Every entry in this file is a machine-learned estimate of what the listed functional would return, not a calculated or measured result. Some random noise has been added.

With the surrogate r2SCAN functional, the best-site segregation energy for Bi on the Ge sublattice at the interface that Ge(001) forms with Rh (remark: an idealized interface) works out to -1.2 eV.
For reference, the surrogate HSE06 interstitial trapping energy (energy before capture minus energy after, neutral charge states throughout) for the Co_i defect bound to a vacant site bordered by two C in substitutional positions in germanium is 3.3 eV.
Entry for an interstitial Na atom at the boundary between Si(001) and a film of CuTe (relaxed from COD 1526237) (remark: an idealized interface): surrogate r2SCAN interface segregation energy = -2.90 eV.
[surrogate HSE06] The pair dissociation energy (energy needed to split the neutral pair into isolated neutral defects) for an interstitial Na atom and the Ba-on-Al substitution in adjacent positions in the AlAs (F-43m) lattice is about 2.6 eV.
Modelling one Zr atom in an interstitial position held at the Zn4V complex in silicon with surrogate HSE06, one finds that the capture energy (drop in energy on adding one neutral interstitial to the neutral cluster) is about 2.35 eV.
